Formula  Method  Interface dipole [eV]
P4/mbm Mo3B2(201) on P21/c As2Se3(010)  ML-r²SCAN+rVV10  -0.25
Pnnm Ti2Se(010) on Fm-3m PbF2(111)  ML-r²SCAN+rVV10  0.27
Fm-3m Na2S(110) on R-3m RbSmSe2(10-14), fit 2  ML-r²SCAN+rVV10  -0.25
rhombohedral Ba₂PCl(0001)/rhombohedral LaAlO₃(10-14) interface  ML-r²SCAN+rVV10  0.01
cubic Ag₃PO₄(110)/orthorhombic SrSnO₃(001) interface  ML-r²SCAN+rVV10  -0.68
Pnma MoO3(100) on Cmc21 Si2N2O(100)  ML-r²SCAN+rVV10  -2.33
tetragonal TaNi₂(001)/cubic BaTe(100) interface  ML-r²SCAN+rVV10  2.26
cubic MgS(100)/cubic CdTe(110) interface  ML-r²SCAN+rVV10  -0.25
Fm-3m TiN(100) on P63/mmc K3Sb(10-10), fit 4  ML-r²SCAN+rVV10  0.97
P21/c Ba3P14(011) on F-43m LiAlSi(110), fit 2  ML-r²SCAN+rVV10  -0.33
Fddd Sc2Te3(001) on Pnnm FeP2(010)  ML-r²SCAN+rVV10  -0.45
cubic KF(100)/cubic BaZrO₃(100) interface  ML-r²SCAN+rVV10  -1.75
Pmmn CuTe(001) on F-43m BN(110)  ML-r²SCAN+rVV10  -0.11
Fm-3m MgO(100) on Pm-3m LaAlO3(110)  ML-r²SCAN+rVV10  -0.38
cubic VN(100)/MnAl₂O₄(100) (Fd-3m) interface  ML-r²SCAN+rVV10  -1.23
orthorhombic KO(110)/cubic ZnSe(110) interface  ML-r²SCAN+rVV10  -2.32